crystal; space group; theory; result
ScTiAu2; P4/mmm; ML-DFT-r2SCAN; states at the Fermi level 0.666 per eV per atom
tetragonal CuInSe2(110) with a hexagonal V2AlC(0001) overlayer, lattice match 2; -; ML-r2SCAN+rVV10; shortest distance across 2.39 Å